Crystal  Method  Remark  Result
P6₃mc ZnO(101̄0) grown on F4̄3m SiC(111)A, fit 3  ML-r2SCAN+rVV10 with HSE06 band edges  -  VBM of ZnO relative to SiC -1.71 eV
Fm3̄m HoN(100) grown on I4₁/amd TiO₂(112)  ML-r2SCAN+rVV10 with HSE06 band edges  4f levels left out  VBM of HoN relative to TiO₂ 3.33 eV
P2₁/c BaO₂H₂(001) grown on P4̄3m Cu₃NbS₄(110)  ML-r2SCAN+rVV10 with HSE06 band edges  -  VBM of BaO₂H₂ relative to Cu₃NbS₄ -1.67 eV
Fd3̄m Ge(100) grown on Fm3̄m BaF₂(111)  ML-r2SCAN+rVV10 with HSE06 band edges  -  VBM of Ge relative to BaF₂ 5.82 eV
Pnnm RuP2(010) on Fm-3m BaSe(100)  ML-r2SCAN+rVV10 with HSE06 band edges  -  VBM of RuP₂ relative to BaSe 0.36 eV
Fm-3m BaO(100) on I-42d AgInS2(101)  ML-r2SCAN+rVV10 with HSE06 band edges  -  VBM of BaO relative to AgInS₂ 0.17 eV
Fm-3m Xe(111) on Pnnm RuP2(101)  ML-r2SCAN+rVV10 with HSE06 band edges  -  VBM of Xe relative to RuP₂ -3.06 eV
Pm3̄m SrTiO₃(100) grown on P6₃mc ZnO(112̄0)  ML-r2SCAN+rVV10 with HSE06 band edges  -  VBM of SrTiO₃ relative to ZnO -0.09 eV
Pnma BaCu2Se2(101) on Fm-3m CsF(100)  ML-r2SCAN+rVV10 with HSE06 band edges  -  VBM of BaCu₂Se₂ relative to CsF 4.42 eV
P6₃/mmc BN(0001) grown on P3̄1m CaSb₂O₆(101̄1)  ML-r2SCAN+rVV10 with HSE06 band edges  -  VBM of BN relative to CaSb₂O₆ 2.17 eV
P4/nmm LaCuOSe(102) grown on I4̄2d ZnGeP₂(110)  ML-r2SCAN+rVV10 with HSE06 band edges  -  VBM of LaCuOSe relative to ZnGeP₂ 0.00 eV
Fd3̄m ZnGa₂O₄(110) grown on P2₁3 RuSi(110)  ML-r2SCAN+rVV10 with HSE06 band edges  -  VBM of ZnGa₂O₄ relative to RuSi -3.36 eV
Pm3̄m KMgF₃(100) grown on P4̄m2 AlInP₂(100) [zincblende (110)]  ML-r2SCAN+rVV10 with HSE06 band edges  -  VBM of KMgF₃ relative to AlInP₂ -4.75 eV
P4₂/mnm MgF₂(101) grown on P4₂/ncm AuBr(001)  ML-r2SCAN+rVV10 with HSE06 band edges  -  VBM of MgF₂ relative to AuBr -4.60 eV
F4̄3m AlSb(110) grown on Pnma SrH₂(011)  ML-r2SCAN+rVV10 with HSE06 band edges  -  VBM of AlSb relative to SrH₂ 2.26 eV
Fm3̄m NaCl(100) grown on P2₁ Te₂O₅(001)  ML-r2SCAN+rVV10 with HSE06 band edges  -  VBM of NaCl relative to Te₂O₅ 0.64 eV
R-3c Al2O3(01-12) on P-3m1 Hf2N2S(0001)  ML-r2SCAN+rVV10 with HSE06 band edges  -  VBM of Al₂O₃ relative to Hf₂N₂S -2.85 eV
Fm3̄m CaO(100) grown on P1̄ HfZrO₄(001) [baddeleyite (001)]  ML-r2SCAN+rVV10 with HSE06 band edges  -  VBM of CaO relative to HfZrO₄ 0.53 eV
F-43m CdTe(110) on Pm-3m BaPdO3(100), fit 2  ML-r2SCAN+rVV10 with HSE06 band edges  -  VBM of CdTe relative to BaPdO₃ 1.07 eV
C2/m Zn₂V₂O₇(110) grown on Fd3̄m Ge(100)  ML-r2SCAN+rVV10 with HSE06 band edges  -  VBM of Zn₂V₂O₇ relative to Ge -3.21 eV
P6₃/mmc WSe₂(0001) grown on F4̄3m BeTe(110)  ML-r2SCAN+rVV10 with HSE06 band edges  -  VBM of WSe₂ relative to BeTe 0.43 eV
Fm3̄m LiF(100) grown on Pbcn MgTe₂O₅(001)  ML-r2SCAN+rVV10 with HSE06 band edges  -  VBM of LiF relative to MgTe₂O₅ -4.30 eV
Fm3̄m NaCl(100) grown on Fd3̄m CoCr₂O₄(110)  ML-r2SCAN+rVV10 with HSE06 band edges  -  VBM of NaCl relative to CoCr₂O₄ -2.09 eV
F4̄3m YPtSb(110) grown on I4̄2d CuGaS₂(101), fit 2  ML-r2SCAN+rVV10 with HSE06 band edges  -  VBM of YPtSb relative to CuGaS₂ 1.24 eV